Neural-network predictions:

| formula | symmetry | case | functional | remark | result |
|---|---|---|---|---|---|
| film of I4/mmm In(001) on I4/mcm CsN₃(110) | - | - | ML-r2SCAN+rVV10 with HSE06 band edges | this method failed a lab check | p-type SBH 2.1 eV |
| CrNiZnGa | F-43m | - | ML-r2SCAN | - | lightness (L*) 73 |
| CoSrSbO₆ | P-31c | - | ML-r2SCAN+U shifted to the HSE06 gap | - | optical absorption coefficient for vertical transitions at a wavelength of 589 nm 1 per μm |
| Pb₂ZrTiSe₆ | P2₁/c | - | ML-r2SCAN | - | average phonon frequency ⟨ω⟩ 120 cm⁻¹ |
| Sc₃CoCu₂ | P4/mmm | - | ML-r2SCAN | - | elastic modulus c66 53 GPa |
| TiGe7O16 | P21/m | (100) surface, from the bulk band edges | ML-r2SCAN | - | conduction band minimum below the vacuum level 6.0 eV |
| PaCl₁₁ | P-1 | - | ML-r2SCAN+rVV10 shifted to the HSE06 gap | - | Δn(λ → ∞) 0.4 |
| LaSi2PdRh2 | P6/mmm | - | ML-r2SCAN | - | ε″ (interband, 0.75 eV) 36 |